Machine-learning estimates, not calculations

SiC (P63mc), Ru migration by the vacancy mechanism, 4H, on C's site, paired with a vacancy of C, charge +1; estimated r²SCAN; migration barrier: 4.97 eV
cubic gallium monoarsenide, substitutional Ca on the Ga site adjacent to substitutional Sn on the Ga site; surrogate HSE; binding energy (E_F at the CBM, isolated defects minus complex): 0.26 eV
cuprite (red copper oxide), substitutional Ba on the Cu site adjacent to substitutional Ge on the Cu site; estimated HSE (remark: shallow levels aren't counted); E(+1/+2) - E_VBM: 1.05 eV
wurtzite gallium mononitride (P6₃mc, no. 186), diffusion of interstitial Ge, neutral charge state; surrogate HSE; migration barrier: 1.17 eV
HfO2 (P21/c), Ru migration by the interstitial mechanism, monoclinic, charge +4; ML-r²SCAN; migration barrier: 3.18 eV
HfZrO4 (Pc), B on Zr's site next to La on Hf's site, an ordered alloy; estimated HSE; binding energy (B_{Zr}[0] + La_{Hf}[0] -> (B_{Zr}–La_{Hf})[0], isolated defects minus complex): 1.68 eV
beta-gallium sesquioxide, substitutional Ag on the Ga site adjacent to a native Ga interstitial; ML-estimated HSE; binding energy (Ag_{Ga}[−2] + Gaᵢ[+3] -> (Ag_{Ga}–Gaᵢ)[+1], isolated defects minus complex): 3.4 eV
bixbyite scandium sesquioxide (Ia3̄, no. 206), diffusion of interstitial C, neutral charge state; ML-estimated r²SCAN; migration barrier: 2.33 eV
w-aluminium nitride, substitutional Fe on the Al site adjacent to substitutional Sc on the Al site; ML-HSE (remark: shallow levels aren't counted); acceptor ionization energy (−1/0): 3.29 eV
rutile germanium(IV) oxide, substitutional Ag on the Ge site adjacent to substitutional P on the O site; ML-predicted HSE; binding energy (Ag_{Ge}[−2] + P_{O}[0] -> (Ag_{Ge}–P_{O})[−2], isolated defects minus complex): 1.47 eV
zinc blende gallium(III) antimonide, Be in an interstitial position adjacent to Cr in an interstitial position; ML-estimated HSE (remark: shallow levels aren't counted); E(0/+1) - E_VBM: 0.4 eV
elemental silicon-I, vacancy adjacent to Mn in an interstitial position; ML-estimated HSE; binding energy (neutral defects, isolated defects minus complex): 3.11 eV
cubic diindium trioxide, substitutional Al on the In site adjacent to substitutional C on the In site; ML-predicted HSE (remark: shallow levels aren't counted); E_CBM - E(+1/+2): 1.91 eV
alpha-quartz SiO2 (P3221), Al on Si's site next to Be on Si's site; ML-predicted HSE (remark: shallow levels aren't counted); acceptor ionization energy (−1/0): 1.9 eV
CaF2 (Fm-3m), Co migration by the interstitial mechanism, fluorite-type, charge +3; ML-predicted r²SCAN; migration barrier: 2.54 eV
wurtzite ZnO (P63mc), Ba on Zn's site next to Zn on O's site; ML-predicted HSE; binding energy (Ba_{Zn}[0] + Zn_{O}[+1] -> (Ba_{Zn}–Zn_{O})[+1], isolated defects minus complex): 0.68 eV